Ti0.41Si0.42Hf0.17O2 glass / ML-r²SCAN+rVV10 (remark: a learned potential made the glass) / formation energy per atom (E_form): -3.2 eV per atom
Te0.41Ta0.38Si0.21O2.19 glass / ML-r²SCAN+rVV10 (remark: a learned potential made the glass) / formation energy per atom (E_form): -2.3 eV per atom
Al0.5Si0.2Zr0.18Hf0.12O1.75 glass / ML-r²SCAN+rVV10 (remark: a learned potential made the glass) / formation energy per atom (E_form): -3.3 eV per atom
Nb34Sb37Te29 glass / ML-r²SCAN+rVV10 (remark: a learned potential made the glass) / formation energy per atom (E_form): -0.1 eV per atom
Sn0.35Zn0.31Al0.28Si0.06O1.55 glass / ML-r²SCAN+rVV10 (remark: a learned potential made the glass) / formation energy per atom (E_form): -2.2 eV per atom
As64Te36 glass / ML-r²SCAN+rVV10 (remark: a learned potential made the glass) / formation energy per atom (E_form): 0.1 eV per atom
glassy Si18Ti82 (ρ = 2.062 g/cm³) / ML-r²SCAN+rVV10 (remark: a learned potential made the glass) / formation energy per atom (E_form): -0.2 eV per atom
C93Co7 glass (ρ = 2.259 g/cm³) / ML-r²SCAN+rVV10 (remark: a learned potential made the glass) / formation energy per atom (E_form): 0.6 eV per atom
Al0.54P0.29Y0.13Ba0.04O1.77 glass / ML-r²SCAN+rVV10 (remark: a learned potential made the glass) / formation energy per atom (E_form): -3.1 eV per atom
amorphous Y93Co7 oxynitride with 63% N / ML-r²SCAN+rVV10 (remark: a learned potential made the glass) / formation energy per atom (E_form): -2.3 eV per atom
amorphous La87Zr13 oxide / ML-r²SCAN+rVV10 (remark: a learned potential made the glass) / formation energy per atom (E_form): -3.7 eV per atom
glassy Al16Fe51Y33 / ML-r²SCAN (remark: a learned potential made the glass) / formation energy per atom (E_form): 0.0 eV per atom
Ge8S42Sb31Te19 glass / ML-r²SCAN+rVV10 (remark: a learned potential made the glass) / formation energy per atom (E_form): -0.1 eV per atom
Te0.61Sr0.39O1.61 glass / ML-r²SCAN+rVV10 (remark: a learned potential made the glass) / formation energy per atom (E_form): -1.9 eV per atom
H52In35N13 glass (ρ = 1.798 g/cm³) / ML-r²SCAN+rVV10 (remark: a learned potential made the glass) / formation energy per atom (E_form): -0.1 eV per atom
Al0.44Si0.32Ca0.24O1.54 glass / ML-r²SCAN+rVV10 (remark: a learned potential made the glass) / formation energy per atom (E_form): -3.2 eV per atom
Si0.93La0.07OxNy glass (N/(N+O) = 0.3) / ML-r²SCAN+rVV10 (remark: a learned potential made the glass) / formation energy per atom (E_form): -2.4 eV per atom
Ga35Se65 glass / ML-r²SCAN+rVV10 (remark: a learned potential made the glass) / formation energy per atom (E_form): -0.5 eV per atom
amorphous In81Sn13Hf6 oxide / ML-r²SCAN+rVV10 (remark: a learned potential made the glass) / formation energy per atom (E_form): -1.9 eV per atom
S19Sb30Sn11Te40 glass / ML-r²SCAN+rVV10 (remark: a learned potential made the glass) / formation energy per atom (E_form): -0.1 eV per atom
Al0.72Sr0.17Si0.11OxNy glass (N/(N+O) = 0.13) / ML-r²SCAN+rVV10 (remark: a learned potential made the glass) / formation energy per atom (E_form): -3.0 eV per atom
amorphous In61Ca39 oxide / ML-r²SCAN+rVV10 (remark: a learned potential made the glass) / formation energy per atom (E_form): -2.2 eV per atom
Te0.81B0.1Mg0.09OxNy glass (N/(N+O) = 0.81) / ML-r²SCAN+rVV10 (remark: a learned potential made the glass) / formation energy per atom (E_form): -0.3 eV per atom
Nb0.58Bi0.32Si0.1O2.13 glass / ML-r²SCAN+rVV10 (remark: a learned potential made the glass) / formation energy per atom (E_form): -2.5 eV per atom